Approximate values from a learned model for known or invented materials (not simulated directly).

According to ML-r2SCAN+rVV10, a (110)-oriented surface of cubic pyrochlore Pt2Gd2O7 has a valence band maximum below the vacuum level of 4.6 eV.
At the ML-r²SCAN level, a (101)-oriented surface of zirconium oxide (Pnma) shows a valence band maximum below the vacuum level of 7.3 eV.
According to ML-r2SCAN+rVV10, a (11-20)-oriented surface of Ir2BAs7F24 (R3m) has a valence band maximum below the vacuum level of 6.7 eV.
At the ML-r²SCAN level, the (100) surface of Be4Sn2SbAsO13 (C2) shows a valence band maximum below the vacuum level of 7.7 eV.
According to ML-r²SCAN, a (10-10)-oriented surface of indium(III) antimonide (P6_3mc) has a valence band maximum below the vacuum level of 4.7 eV.
According to ML-r²SCAN, a (11-1)-oriented surface of Rb2ThMo3O12 (C2/c) has a valence band maximum below the vacuum level of 6.8 eV.
According to ML-r2SCAN+U, a (110)-oriented surface of CaLaO(AsO4) (P-1) has a valence band maximum below the vacuum level of 6.5 eV.
According to ML-r²SCAN, a (021)-oriented surface of PtInF6 (P-1) has a valence band maximum below the vacuum level of 7.7 eV.
According to ML-r²SCAN, a (0001)-oriented surface of Sr2ScAl2C2NO5 (R-3) has a valence band maximum below the vacuum level of 3.6 eV.
According to ML-r2SCAN+D4, a (101)-oriented surface of AgMgBr3 (P2_1) has a valence band maximum below the vacuum level of 6.8 eV.
At the ML-r²SCAN level, a (130)-oriented surface of CsCaInS3 (Cmcm) shows a valence band maximum below the vacuum level of 4.9 eV.
According to ML-r²SCAN, the (100) surface of CaMgAs2O7 (P21/c) has a valence band maximum below the vacuum level of 7.3 eV.
According to ML-r2SCAN+U+rVV10, a (10-2)-oriented surface of TlNbO2F2 (Pc) has a valence band maximum below the vacuum level of 6.9 eV.
According to ML-r²SCAN, the (105) surface of Ba2MnCd2As2O2 (I4/mmm) has a valence band maximum below the vacuum level of 3.0 eV.
At the ML-r²SCAN level, a (01-1)-oriented surface of Ca7VMo8O32 (P1) shows a valence band maximum below the vacuum level of 4.7 eV.
According to ML-r2SCAN+D4, a (0001)-oriented surface of Bi4As2Te3 (P-3m1) has a valence band maximum below the vacuum level of 5.4 eV.